Surrogate-model predictions

At the ML-predicted r²SCAN+rVV10 level, monoclinic ZrO2(11-1) covered by C49 ZrSi2(001) (remark: this method failed a lab check: work of separation) shows a work per unit area to separate the interface into two free surfaces of 1.26 J/m2.
According to ML-predicted r²SCAN+rVV10, cubic Ca(111) covered by α-Al(111) has a work per unit area to separate the interface into two free surfaces of 1.62 J/m2.
According to ML-predicted r²SCAN+rVV10, I4/mcm Ta2B(211) on Im-3m Cr(110) has a work per unit area to separate the interface into two free surfaces of 4.69 J/m2.
According to ML-predicted r²SCAN+rVV10, rhombohedral BaTiF6(01-12) covered by TiSi2(010) [Cmcm] (remark: this method failed a lab check: work of separation) has a work per unit area to separate the interface into two free surfaces of 1.04 J/m2.
According to ML-predicted r²SCAN+rVV10, orthorhombic Au2O3(110) covered by monoclinic Bi2O3(10-1) has a work per unit area to separate the interface into two free surfaces of 1.31 J/m2.
At the ML-predicted r²SCAN+rVV10 level, L21 Co2MnSn(100) covered by fcc Pt(111) shows a work per unit area to separate the interface into two free surfaces of 4.73 J/m2.
According to ML-predicted r²SCAN+rVV10, Pnma Ir2Si(001) on Cmcm ZrGe2(001) has a work per unit area to separate the interface into two free surfaces of 3.36 J/m2.
At the ML-predicted r²SCAN+rVV10 level, R-3c LaCuO3(01-12) on P42/nmc ZrO2(100) (remark: this method failed a lab check: work of separation) shows a work per unit area to separate the interface into two free surfaces of 1.65 J/m2.
At the ML-predicted r²SCAN+rVV10 level, Cmcm YGe3(010) on I41md NbAs(001) shows a work per unit area to separate the interface into two free surfaces of 4.21 J/m2.
According to ML-predicted r²SCAN+rVV10, the Pt(001)/Zr-terminated Zr2SnC(0001) (211 MAX type) interface (remark: this method has passed no lab check, and failed one on pairs that react) has a reversible work per unit area to separate the interface into two free surfaces of 6.18 J/m2.
At the ML-predicted r²SCAN+rVV10 level, MAX-phase Zr2InN(10-10) covered by hexagonal NbSi2(10-10) shows a work per unit area to separate the interface into two free surfaces of 2.87 J/m2.
At the ML-predicted r²SCAN+rVV10 level, the Pt(111)/TaN-terminated Ta2N(10−11) (ε-Fe2N type) interface (remark: this method has passed no lab check, and failed one on pairs that react) shows a reversible work per unit area to separate the interface into two free surfaces of 3.88 J/m2.